According to ML-HSE06, monoclinic Sc3InO6 (011) (space group P21, no. 4) (from the bulk band edges) has a valence band maximum below the vacuum level of 6.94 eV.
According to ML-r²SCAN, the (40-1) surface of LiNb12Zn14Ag3 (space group Cm) has a NH3 adsorption energy (r2SCAN) of -1.30 eV.
At the ML model of a dielectric-dependent hybrid with spin–orbit coupling level, the β-Al0.25In0.25Ga1.5O3–β-Ga1.75In0.25O3 heterointerface, strained to β-Al0.25Ga1.75O3 (001) (remark: this method failed a lab check) shows a valence band lineup (β-Al0.25In0.25Ga1.5O3 measured from β-In0.25Ga1.75O3) of 0.01 eV.
At the ML-r²SCAN level, triclinic CaLa2Y10Ga2Ag2 (space group P-1, no. 2) shows a bare plasma frequency ωpl of 1.38 eV.
According to ML-DD-RSH-CAM, a hydrogen interstitial in cubic In3GaAs4 (space group P-43m, no. 215) (remark: further charges may be stable) has a (0/1+) charge transition level above the VBM of 0.63 eV.
At the ML-HSE06 level, orthorhombic Bi3GaO6 (110) (space group Cmc21, no. 36) (from the bulk band edges) shows a valence band maximum below the vacuum level of 6.14 eV.
At the ML-r²SCAN level, tetragonal Be2InPN4 (space group I-42m, no. 121) shows an εs of 10.4.
According to ML-r²SCAN, Sc in Cu at 750 K has a grain-boundary segregation free energy ΔG_seg of -0.79 eV.